{"compound": "BaGeF6(01-12) covered by ScN(100)", "method": "ML-r²SCAN+rVV10 with HSE06 band edges", "conduction band offset (ScN relative to BaGeF6) [eV]": -1.25}
{"compound": "NaYS2(0001) covered by SrHCl(001)", "method": "ML-r²SCAN+rVV10 with HSE06 band edges", "conduction band offset (SrHCl relative to NaYS2) [eV]": -0.55}
{"compound": "R-3 BaSnF6(01-12) on I-42d CuBSe2(110)", "method": "ML-r²SCAN+rVV10 with HSE06 band edges", "conduction band offset (BaSnF6 relative to CuBSe2) [eV]": -0.30}
{"compound": "SrBi2O4(100) covered by BeTe(110)", "method": "ML-r²SCAN+rVV10 with HSE06 band edges", "conduction band offset (BeTe relative to SrBi2O4) [eV]": 0.38}
{"compound": "BaWO4(001) covered by BaTe3(001)", "method": "ML-r²SCAN+rVV10 with HSE06 band edges", "conduction band offset (BaTe3 relative to BaWO4) [eV]": -2.73}
{"compound": "AlInP2(001) [zincblende (100)] covered by NdOBr(001)", "method": "ML-r²SCAN+rVV10 with HSE06 band edges", "remark": "4f levels left out", "conduction band offset (NdOBr relative to AlInP2) [eV]": 0.40}
{"compound": "Si(110) covered by BP(110), coincidence cell 3", "method": "ML-r²SCAN+rVV10 with HSE06 band edges", "conduction band offset (BP relative to Si) [eV]": 0.72}
{"compound": "cubic GeTe(111) covered by AgTaF6(001)", "method": "ML-r²SCAN+rVV10 with HSE06 band edges", "conduction band offset (AgTaF6 relative to GeTe) [eV]": 1.74}